At the ML-r2SCAN+rVV10 level, glassy O-Si-H (32 at.% Si and 14 at.% H, balance O, density 2.495 g/cm³) (remark: a learned potential made the glass) shows a modulus of elasticity of 98 GPa.

According to ML-r2SCAN+rVV10, glassy tin indium phosphorus oxide (In/(Sn+In+P) = 0.24, P/(Sn+In+P) = 0.1) (remark: a learned potential made the glass) has a modulus of elasticity of 112 GPa.

According to ML-r2SCAN+rVV10, glassy Te-Ge-S-Si (28 at.% Ge, 27 at.% S and 13 at.% Si, balance Te) (remark: a learned potential made the glass) has a modulus of elasticity of 21 GPa.

At the ML-r2SCAN+rVV10 level, glassy SiAlON (35.8 at.% Si, 5.3 at.% Al, 17.7 at.% O and 41.2 at.% N) (remark: a learned potential made the glass) shows a modulus of elasticity of 207 GPa.

According to ML-r2SCAN+rVV10, glassy Se-Sb-Sn (37 at.% Sb and 10 at.% Sn, balance Se) (remark: a learned potential made the glass) has a modulus of elasticity of 22 GPa.

At the ML-r²SCAN level, glassy Co-B-C-N (22 at.% B, 11 at.% C and 9 at.% N, balance Co) (remark: a learned potential made the glass; the modulus is about 15% above a fully relaxed glass's) shows a modulus of elasticity of 191 GPa.

At the ML-r2SCAN+rVV10 level, glassy Si$_{0.212}$C$_{0.788}$:H (34 at.% H, density 2.226 g/cm³) (remark: a learned potential made the glass) shows a modulus of elasticity of 162 GPa.

According to ML-r2SCAN+rVV10, glassy Te-Sb-As (12 at.% Sb and 6 at.% As, balance Te) (remark: a learned potential made the glass) has a modulus of elasticity of 20 GPa.

According to ML-r2SCAN+rVV10, glassy SiAlZrON (17.5 at.% Si, 15.1 at.% Al, 8.2 at.% Zr, 29.6 at.% O and 29.6 at.% N) (remark: a learned potential made the glass) has a modulus of elasticity of 166 GPa.

At the ML-r2SCAN+rVV10 level, amorphous W78Si22 oxide (remark: a learned potential made the glass) shows a modulus of elasticity of 40 GPa.

According to ML-r2SCAN+rVV10, glassy magnesium titanium tungsten oxide (Ti/(Mg+Ti+W) = 0.36, W/(Mg+Ti+W) = 0.27) (remark: a learned potential made the glass) has a modulus of elasticity of 86 GPa.

According to ML-r2SCAN+rVV10, amorphous As35Si39Se26 (remark: a learned potential made the glass) has a modulus of elasticity of 37 GPa.

At the ML-r2SCAN+rVV10 level, glassy lutetium niobium silicon oxide (Lu$_{0.85}$Nb$_{0.09}$Si$_{0.06}$O$_{1.62}$) (remark: a learned potential made the glass) shows a modulus of elasticity of 116 GPa.

According to ML-r2SCAN+rVV10, glassy aluminum tantalum scandium oxide (Al$_{0.82}$Ta$_{0.15}$Sc$_{0.03}$O$_{1.65}$) (remark: a learned potential made the glass) has a modulus of elasticity of 150 GPa.

According to ML-r2SCAN+rVV10, glassy Zr-Hf-Ti-O (cation ratio Zr:Hf:Ti = 66:27:7) (remark: a learned potential made the glass) has a modulus of elasticity of 141 GPa.

According to ML-r²SCAN, amorphous Ni57W31Zr12 (remark: a learned potential made the glass; the modulus is about 15% above a fully relaxed glass's) has a modulus of elasticity of 151 GPa.

At the ML-r2SCAN+rVV10 level, glassy BLaON (28 at.% B, 18.6 at.% La, 20.3 at.% O and 33.1 at.% N) (remark: a learned potential made the glass) shows a modulus of elasticity of 79 GPa.

At the ML-r2SCAN+rVV10 level, glassy titanium silicon tantalum oxide (Si/(Ti+Si+Ta) = 0.38, Ta/(Ti+Si+Ta) = 0.15) (remark: a learned potential made the glass) shows a modulus of elasticity of 81 GPa.

At the ML-r2SCAN+rVV10 level, glassy GeON (40 at.% Ge, 19.8 at.% O and 40.2 at.% N) (remark: a learned potential made the glass) shows a modulus of elasticity of 112 GPa.

According to ML-r2SCAN+rVV10, glassy lead zinc silicon oxide (Zn/(Pb+Zn+Si) = 0.24, Si/(Pb+Zn+Si) = 0.17) (remark: a learned potential made the glass) has a modulus of elasticity of 39 GPa.

At the ML-r2SCAN+rVV10 level, glassy zinc gallium indium hafnium oxide (Ga/(Zn+Ga+In+Hf) = 0.26, In/(Zn+Ga+In+Hf) = 0.13, Hf/(Zn+Ga+In+Hf) = 0.11) (remark: a learned potential made the glass) shows a modulus of elasticity of 104 GPa.

According to ML-r2SCAN+rVV10, glassy Se-Zn-Te (32 at.% Zn and 26 at.% Te, balance Se) (remark: a learned potential made the glass) has a modulus of elasticity of 28 GPa.

According to ML-r2SCAN+rVV10, glassy AlSiON (38.6 at.% Al, 7.9 at.% Si, 12.8 at.% O and 40.6 at.% N) (remark: a learned potential made the glass) has a modulus of elasticity of 225 GPa.

At the ML-r2SCAN+rVV10 level, glassy La-As-Se (43 at.% As and 7 at.% Se, balance La) (remark: a learned potential made the glass) shows a modulus of elasticity of 51 GPa.

At the ML-r2SCAN+rVV10 level, glassy silicon phosphorus aluminum magnesium oxide (P/(Si+P+Al+Mg) = 0.14, Al/(Si+P+Al+Mg) = 0.13, Mg/(Si+P+Al+Mg) = 0.06) (remark: a learned potential made the glass) shows a modulus of elasticity of 68 GPa.

At the ML-r2SCAN+rVV10 level, melt-quenched amorphous Zr$_{3}$C (density 2.174 g/cm³) (remark: a learned potential made the glass) shows a modulus of elasticity of 104 GPa.

According to ML-r2SCAN+rVV10, glassy silicon boron phosphorus oxide (B/(Si+B+P) = 0.25, P/(Si+B+P) = 0.08) (remark: a learned potential made the glass) has a modulus of elasticity of 51 GPa.

At the ML-r2SCAN+rVV10 level, glassy tungsten tantalum calcium titanium oxide (Ta/(W+Ta+Ca+Ti) = 0.31, Ca/(W+Ta+Ca+Ti) = 0.18, Ti/(W+Ta+Ca+Ti) = 0.09) (remark: a learned potential made the glass) shows a modulus of elasticity of 53 GPa.

According to ML-r2SCAN+rVV10, glassy Te-Se-Sb (19 at.% Se and 5 at.% Sb, balance Te) (remark: a learned potential made the glass) has a modulus of elasticity of 19 GPa.

At the ML-r²SCAN level, melt-quenched amorphous Mg-Nb-Ti (34 at.% Nb and 29 at.% Ti, balance Mg) (remark: a learned potential made the glass; the modulus is about 15% above a fully relaxed glass's) shows a modulus of elasticity of 73 GPa.

According to ML-r2SCAN+rVV10, amorphous P83Si17 oxide (remark: a learned potential made the glass) has a modulus of elasticity of 55 GPa.

According to ML-r2SCAN+rVV10, amorphous In49Mg42Cr9 oxide (remark: a learned potential made the glass) has a modulus of elasticity of 114 GPa.